Estimated by a model fitted to DFT

ML-r²SCAN+rVV10 predicts that P-6m2 TaN(10-10) on I4/mcm Fe2B(211) has a work of separation of 2.44 J/m².
ML-r²SCAN+rVV10 predicts that F-43m GaN(110) on Pn-3m SiC2N4(100) has a work of separation of 1.2 J/m².
ML-r²SCAN+rVV10 gives the orthorhombic perovskite-structured CaTiO₃(100)–Mg(0001) interface (remark: this method failed a lab check: a work of adhesion's change between two substrates) a work of separation of 0.92 J/m².
ML-r²SCAN+rVV10 gives Si(111) [Fd3̄m]/ZrSe₂(0001) [P3̄m1] a work of separation of 1.29 J/m².
ML-r²SCAN+rVV10 gives YSb(100) [Fm3̄m]/MgF₂(100) [P4₂/mnm] (remark: this method failed a lab check: work of separation) a work of separation of 0.46 J/m².
ML-r²SCAN+rVV10 predicts that Fm-3m Ir(111) on I4/mmm NbGa3(001) has a work of separation of 4.6 J/m².
ML-r²SCAN+rVV10 gives Pd(111) [Fm3̄m]/TiPtGe(110) [F4̄3m] (remark: this method failed a lab check: work of separation) a work of separation of 4.12 J/m².
ML-r²SCAN+rVV10 predicts that Nb₃B₄(001) [Immm]/Re(101̄0) [P6₃/mmc] has a work of separation of 4.91 J/m².